Surrogate-model predictions

ML-estimated DFT-HSE06 gives a Sr_Al-V_Al pair in sapphire (alumina) (remark: shallow levels aren't counted) a transition level above valence band (+1/0) of 1.2 eV.
ML-predicted DFT-HSE06 predicts that a Na_Si-Li_i pair in β-silicon nitride (remark: shallow levels aren't counted) has a transition level above valence band (0/-1) of 1.43 eV.
ML-DFT-HSE06 predicts that Ca on Hf's site next to interstitial N in monoclinic HfO2 in P21/c (remark: shallow levels aren't counted) has a transition level above valence band (+1/0) of 1.61 eV.
ML-DFT-HSE06 gives interstitial Cl next to interstitial Cu in zinc-blende GaAs in F-43m (remark: shallow levels aren't counted) a transition level above valence band (+2/0) of 0.37 eV.
estimated DFT-HSE06 predicts that a Ca_Al-Zr_Al pair in rhombohedral lanthanum aluminate (remark: shallow levels aren't counted) has a transition level above valence band (+2/+1) of 0.37 eV.
surrogate DFT-HSE06 predicts that a Ta_Ge-Ni_i pair in α-quartz germanium dioxide (remark: shallow levels aren't counted) has a transition level above valence band (0/-1) of 5.37 eV.
estimated DFT-HSE06 predicts that Al on Zr's site next to Sr on Hf's site in HfZrO4 in Pc (an ordered alloy) (remark: shallow levels aren't counted) has a transition level above valence band (0/-1) of 1.06 eV.
surrogate DFT-HSE06 predicts that an Y_B-V_B pair in h-boron nitride (remark: shallow levels aren't counted) has a transition level above valence band (+1/0) of 1.42 eV.